Estimates, from a fitted model

# ML-estimated energy gap [electronvolts]; ML-estimated highest optical phonon frequency [THz]; ML-estimated melting point [K]; ML-estimated average atomic volume [Å³]; ML-estimated formation enthalpy per atom [eV per atom]
As1.97P0.03S3 is 2.54 13 596 23.9 -0.18
Cu2CdGeTe3Se is 0.88 7.3 955 26.6 -0.28
Ca2DyInSe5 is 2.27 7.7 1484 26.1 -1.75
SrAg2SnSe3.92S0.08 is 1.27 7.8 1102 26.5 -0.78
Si(Hg2O3)2 is 2.61 28 1011 14.51 -1.18
Ca3P2 (calcium phosphide) is 1.65 8.9 1817 27.0 -1.28
Sn2Ge2IrS8 is 1.76 13 1055 22.9 -0.52
CsSbSe2O8 is 4.03 28 935 17.02 -1.27
Cs12TmMn2FeS11 is 2.11 10 1142 35.0 -1.41
Cu3NbS3.7Se0.3 is 2.51 13 1392 20.4 -0.70
RbFeBr4 [P21/c] is 2.09 8.2 621 33.8 -1.18
Cs2Ga3CuSe6 is 1.78 8.6 1105 29.4 -0.98
TaHV4O13 is 2.35 45 1147 14.13 -2.38
Pb2CS3Cl2 is 2.69 35 821 23.8 -0.54
K5Cr2MoNO10 is 2.39 31 1148 16.15 -1.98
Li2VO3 is 1.21 23 1491 8.87 -2.50